| Crystal | Symmetry | Functional | Real part of the dielectric function at 633 nm |
|---|---|---|---|
| CaZr2Se4 | Cmcm | ML-r2SCAN meta-GGA | 6 |
| ScNi6Al | P4/mmm | ML-r2SCAN meta-GGA | -8 |
| PdZn6 | Cmcm | ML-r2SCAN meta-GGA | -13 |
| La6Mn6Cu55Ag4 | R-3m | ML-r2SCAN meta-GGA | -9 |
| Sn2Pt2SeBe3 | Cm | ML-r2SCAN meta-GGA | 3 |
| Ba8RhPt2Hg | Cmmm | ML-r2SCAN meta-GGA | -4 |
| LaBa5Ni4 | P4/mmm | ML-r2SCAN meta-GGA | -1 |
| Ba6PdAg | I4/mmm | ML-r2SCAN meta-GGA | -4 |
| Ba2Au3Al4Ge | P-4m2 | ML-r2SCAN meta-GGA | -7 |
| CaPd3In2 | Cmcm | ML-r2SCAN meta-GGA | -8 |
| ZnWFe4 | F-43m | ML-r2SCAN meta-GGA | 3 |
| Fe2TcAl | Immm | ML-r2SCAN meta-GGA | 3 |
| Mn3RhAs4 | P2/m | ML-r2SCAN meta-GGA | -3 |
| Mn2CrSbS6 | Imma | ML-r²SCAN+rVV10 | 8 |
| NiRuPtGa | F-43m | ML-r2SCAN meta-GGA | 1 |
| V2W3B | C2/m | ML-r2SCAN meta-GGA | 3 |